Machine-learning estimates for materials that may not exist (not calculations):

ZnCuGa6 (P4/mmm); ML-DFT-r2SCAN; shear modulus: 13.1 GPa
VPdRh$_6$ (I4/mmm); ML-DFT-r2SCAN; shear modulus: 139 GPa
LiZn$_6$GaPt$_4$ (P4/mmm); ML-DFT-r2SCAN; shear modulus: 51 GPa
TiNb$_2$AlC$_2$ (P6$_3$/mmc); ML-DFT-PBEsol; shear modulus: 143 GPa
In$_2$SiGeS$_6$ (R-3); ML-r²SCAN+rVV10; shear modulus: 22.5 GPa
Si$_2$SnBiPt$_4$ (Pbcn); ML-DFT-r2SCAN; shear modulus: 46.8 GPa
Pr$_4$Gd$_3$Co$_4$Sn$_4$ (P-31c); ML-DFT-r2SCAN; shear modulus: 34.4 GPa
YPd$_6$O$_8$ (Fm-3m); ML-DFT-r2SCAN; shear modulus: 33.8 GPa
Ba7In2S6F8 (C2/m); ML-DFT-r2SCAN; shear modulus: 24.8 GPa
Sr$_3$MgH$_8$CO$_3$ (P-1); ML-r²SCAN+rVV10; shear modulus: 23.9 GPa
La$_3$Si$_2$ (Immm); ML-DFT-r2SCAN; shear modulus: 29.4 GPa
Hg2Ge2Sb3P (C2); ML-r²SCAN+rVV10; shear modulus: 24.7 GPa
Mg$_3$Pt$_6$Ga$_2$Sb (I4/mmm); ML-DFT-r2SCAN; shear modulus: 44.0 GPa
Ca$_6$CuPd$_2$Au (P-4); ML-DFT-r2SCAN; shear modulus: 15.7 GPa
Ta$_2$MoB$_2$ (P4/mbm); ML-DFT-PBEsol; shear modulus: 214 GPa
Hf$_9$Sc$_4$Zn$_{24}$Ni$_3$Pd$_8$ (P4); ML-DFT-r2SCAN; shear modulus: 48.6 GPa